Calculated results with some random noise added

Compound & Case & Method & Remark & E$_{b}$ for ($\mathrm{S_{O}}$-$\mathrm{Sr_{Hf}}$)$^{4+}$ from $\mathrm{S_{O}}^{4+}$ + $\mathrm{Sr_{Hf}}^{0}$ (energy cost of separating the pair) [eV] \\
\hline
monoclinic HfO$_{2}$ & Sr-S pair ($\mathrm{Sr_{Hf}}$–$\mathrm{S_{O}}$) & approximate HSE06 & S_O–Sr_Hf(+4) may not be converged; the host may rearrange around Sr_Hf(0) & 3.53 \\